The numbers that follow are not calculations or measurements: all are machine-learned estimates of what the specified method would give. Some random noise has been added.

For the Pt interstitial directly beside Se on the N sublattice in AlN, estimated HSE06 gives the binding energy (drop in energy from two distant neutral defects to one neutral pair) as 0.8 eV.
Note that the estimated HSE06 binding energy for a complex of Zn at a site normally held by Ca and the F monovacancy at nearest-neighbour separation in fluorite CaF2 (remark: all defects neutral) is 0.62 eV.
We report the estimated HSE06 pair dissociation energy (energy needed to split the neutral pair into isolated neutral defects) for Se on the O sublattice and C substituting for O side by side in fluorite CeO2 as 1.41 eV.
If you need the binding energy (drop in energy from two distant neutral defects to one neutral pair) for a defect pair in litharge-type SnO with C at a site normally held by O next to As substituting for Sn, estimated HSE06 gives 1.4 eV.
For the neutral binding energy (referenced to the two isolated neutral defects, positive if pairing is favoured) of the C interstitial adjacent to C occupying one Te site in CdTe, estimated HSE06 yields 4.4 eV.
When the nearest-neighbour configuration of a vacant Si site and the Fe_Si substitutional defect in β-Si3N4 is treated with estimated HSE06, the binding energy (drop in energy from two distant neutral defects to one neutral pair) is about 2.98 eV.
Checked the estimated HSE06 neutral-pair binding energy for a defect pair in ZrO2 (P21/c) with substitutional N on the O site next to the N_O substitutional defect and got 0.03 eV.
Within estimated HSE06, the pair binding strength (energy by which the neutral pair lies below its separate neutral constituents) for a single O vacancy paired with Mn at a site normally held by Al at nearest-neighbour distance in α-Al2O3 comes to about 0.8 eV.
If you need the defect-pair binding energy for interstitial Ru and La at a site normally held by Ti on neighbouring sites in anatase TiO2 (remark: all defects neutral), estimated HSE06 gives about 4.11 eV.
According to estimated HSE06, the binding energy (cost of moving the two defects far apart, all species neutral) for a pair of adjacent defects in GeO2 (P42/mnm) comprising Pd substituting for Ge and Sb occupying one O site equals 1.5 eV.
The estimated HSE06 value of the pair binding energy (energy of the isolated neutral defects minus that of the neutral pair) for a complex of P on the S sublattice and substitutional Te on the S site at nearest-neighbour separation in monolayer MoS2 is about 0.44 eV.
The estimated HSE06 value of the neutral-pair binding energy for ZrO2 (P21/c) containing one Ca atom in place of a host Zr atom and one Ta atom in an interstitial position as nearest neighbours is about 6.25 eV.
In estimated HSE06, the pair stabilization energy (energy saved by combining two neutral defects into a neutral complex) associated with ZrSiO4 (I41/amd) with a vacancy on the Zr sublattice sitting right next to the Sc-on-Zr substitution is about -0.5 eV.
